{"compound": "germanium(IV) fluoride", "space_group": "I4/mmm", "method": "ML-r2SCAN and r2SCAN+rVV10", "static dielectric constant": 7}
{"compound": "LiAlSi2As4", "space_group": "I-4", "method": "ML-r2SCANh", "static dielectric constant": 11}
{"compound": "Ga₄Mg₃O₉", "space_group": "C2/m", "method": "ML-HSE", "static dielectric constant": 11}
{"compound": "Na6MnVFeF14", "space_group": "C2/m", "method": "ML-r2SCAN+U and HSE06", "static dielectric constant": 8}
{"compound": "CH₆N₂OS", "space_group": "P2₁/c", "method": "ML-r2SCAN+U", "static dielectric constant": 4.8}
{"compound": "C₂₆H₄₀O₂", "space_group": "Cm", "method": "ML-HSE", "static dielectric constant": 3.6}
{"compound": "MgSi₂O₅", "space_group": "P2/c", "method": "ML-PBEsol+U", "static dielectric constant": 5.4}
{"compound": "magnesium tungsten oxide", "space_group": "C2/m", "method": "ML-r2SCAN0", "static dielectric constant": 7}
{"compound": "K₂CF₆", "space_group": "Fm3̄m", "method": "ML-r²SCAN", "static dielectric constant": 4.4}
{"compound": "NiLa₂O₄", "space_group": "P2₁/c", "method": "ML-HSEsol", "static dielectric constant": 25}
{"compound": "Al₂PbS₄", "space_group": "Fddd", "method": "ML-r2SCANh", "static dielectric constant": 29}
{"compound": "ordered Ca₃Al₂As₀.₅P₅.₅", "space_group": "P2₁", "method": "ML-r2SCAN and r2SCAN+rVV10", "static dielectric constant": 15}
{"compound": "Ba₃ZnGeWO₉", "space_group": "P6₃mc", "method": "ML-r²SCAN", "static dielectric constant": 20}
{"compound": "SrBaGeO₄", "space_group": "P2₁2₁2₁", "method": "ML-r²SCAN", "static dielectric constant": 14}
{"compound": "Ag₂BaGeSe₃S", "space_group": "P1", "method": "ML-r2SCAN and r2SCAN+rVV10", "static dielectric constant": 12}
{"compound": "WCoLa₂Sr₄O₁₁", "space_group": "P4̄2m", "method": "ML-r2SCAN+U and HSE06", "static dielectric constant": 30}
{"compound": "BaH10PdC7", "space_group": "P213", "method": "ML-r²SCAN", "static dielectric constant": 5.4}
{"compound": "copper metagermanate", "space_group": "Pnma", "method": "ML-r²SCAN", "static dielectric constant": 10}
{"compound": "Bi₇Rb₃O₉Te₃", "space_group": "P6₃", "method": "ML-r²SCAN", "static dielectric constant": 14}
{"compound": "weberite-type NbTb₃O₇", "method": "ML-r²SCAN", "static dielectric constant": 28}
{"compound": "Na2BeSiO4", "space_group": "Pc", "method": "ML-r²SCAN", "static dielectric constant": 5.9}
{"compound": "In₂Zn₅Sr₃O₁₁", "space_group": "I4/m", "method": "ML-r²SCAN", "static dielectric constant": 15}
{"compound": "TmWO4Br", "space_group": "P-1", "method": "ML-r²SCAN", "static dielectric constant": 9}
{"compound": "Bi₂InP₃S₉", "space_group": "P3̄m1", "method": "ML-r²SCAN", "static dielectric constant": 26}